ML estimates for possibly hypothetical materials:

1. gadolinium scandate (GdScO₃) in Imma, No. 74: ML-DFT-HSE06 electronic contribution to the dielectric constant 4.2
2. Cd₄OTe₃ in Pmn2₁, No. 31: ML-HSEsol electronic contribution to the dielectric constant 7.1
3. Ca₄Al₃InTe₄S₆ in P-1, No. 2: ML-DFT-HSE06 electronic contribution to the dielectric constant 5.6
4. Fr₂KGdI₆ in Fm-3m, No. 225: ML-DFT-r2SCAN r2SCAN high-frequency relative permittivity 3.2